Estimates for ideal, clean interfaces

According to ML-estimated r²SCAN+rVV10, the Sb(0001)/PbF2(110) (fluorite type) interface (remark: this method failed a lab check: a work of adhesion's change between two substrates) has a work of separation (WoS) of 0.2 J/m^2. At the ML-estimated r²SCAN+rVV10 level, cubic Ca(111)/413 MAX phase AlTi4N3(0001) shows a work of interfacial separation of 2.3 J/m^2. At the ML-estimated r²SCAN+rVV10 level, C11b TaNi2(110)/L12 NbRh3(110) shows a work of interfacial separation of 5 J/m^2. According to ML-estimated r²SCAN+rVV10, antifluorite Rh2P(111)/413 MAX phase AlTi4N3(0001) has a work of interfacial separation of 4.5 J/m^2. At the ML-estimated r²SCAN+rVV10 level, P63mc AlN(0001)A on R-3 CaSnO3(01-12) shows a work of interfacial separation of 2.3 J/m^2. According to ML-estimated r²SCAN+rVV10, orthorhombic FeAl3Si2(001)/cubic Cu3Au(100) has a work of interfacial separation of 3.4 J/m^2. At the ML-estimated r²SCAN+rVV10 level, P63/mmc NiSb(10-11) on I4/mmm Ba2SnO4(001) (remark: this method failed a lab check: work of separation) shows a work of interfacial separation of 0.9 J/m^2. According to ML-estimated r²SCAN+rVV10, tetragonal RuIn3(101)/anti-K2NiF4-type Ca4Bi2O(001) has a work of interfacial separation of 1 J/m^2. According to ML-estimated r²SCAN+rVV10, rhombohedral Ba3Nb2O8(01-12)/B1 LiH(100) has a work of interfacial separation of 0.4 J/m^2. According to ML-estimated r²SCAN+rVV10, Pm-3m LuPd(100) on Pm-3m Sr3BiN(100) (remark: this method failed a lab check: work of separation) has a work of interfacial separation of 1.2 J/m^2. At the ML-estimated r²SCAN+rVV10 level, cubic Nb3Sn(111)/face-centered cubic Au(111) shows a work of interfacial separation of 3.2 J/m^2. At the ML-estimated r²SCAN+rVV10 level, Fd-3m Ti2C(110) on Fm-3m Au(110) shows a work of interfacial separation of 4.4 J/m^2.